Estimates for ideal, clean interfaces

We ran estimated r2SCAN+rVV10 on a Pd20Te7 (01-12)/TiAl (001) stack and found that its interfacial work of separation is 4.4 J/m2.

We ran estimated r2SCAN+rVV10 on a HfB12 (110)/YPt2 (110) stack and found that its interfacial work of separation is 4.3 J/m2.

When a δ-NbN (100)/Al (110) stack is calculated with estimated r2SCAN+rVV10, the interfacial work of separation is 1.4 J/m2.

We ran estimated r2SCAN+rVV10 on a CaAg (010)/SrMg2Sb2 (0001) stack (remark: this method failed a lab check: work of separation) and found that its interfacial work of separation is 1 J/m2.

We ran estimated r2SCAN+rVV10 on a ScPt3 (100)/tetragonal YSi2 (001) stack and found that its interfacial work of separation is 5.3 J/m2.

When P4/mbm Nb3B2(100) on P-62m Pd2Ge(10-10) is calculated with estimated r2SCAN+rVV10, the interfacial work of separation is 3.6 J/m2.

We ran estimated r2SCAN+rVV10 on a Nb (110)/Fe3C (110) stack and found that its interfacial work of separation is 4.4 J/m2.

We ran estimated r2SCAN+rVV10 on a TiO2 (110) (P42/mnm)/MnTe (10-10) stack and found that its interfacial work of separation is 0.7 J/m2.

We ran estimated r2SCAN+rVV10 on P63/mmc Ho(10-10) on I4/mmm Sr2ZnN2(001) (remark: this method failed a lab check: work of separation) and found that its interfacial work of separation is 1.7 J/m2.

We ran estimated r2SCAN+rVV10 on a LiRhO2 (10-14)/SrGa4O7 (100) stack and found that its interfacial work of separation is 2.1 J/m2.

When a FeCo (110)/KMgF3 (100) stack is calculated with estimated r2SCAN+rVV10 (remark: this method failed a lab check: work of separation), the interfacial work of separation is 0.6 J/m2.

We ran estimated r2SCAN+rVV10 on I4/mcm CoSn2(100) on Imm2 Cu2GeTe3(101) and found that its interfacial work of separation is 0.9 J/m2.

When Fd-3m La2Sn2O7(100) on P4/nmm SnO(001) is calculated with estimated r2SCAN+rVV10, the interfacial work of separation is 0.6 J/m2.

We ran estimated r2SCAN+rVV10 on P63/mcm Y5Si3(10-10) on Cmcm FeAl6(100) and found that its interfacial work of separation is 2.7 J/m2.

We ran estimated r2SCAN+rVV10 on a ThRh3 (100)/ScN (100) stack (remark: this method failed a lab check: work of separation) and found that its interfacial work of separation is 2.6 J/m2.

When Pbcn Mo2C(111) on Im-3m Fe(110) is calculated with estimated r2SCAN+rVV10, the interfacial work of separation is 4 J/m2.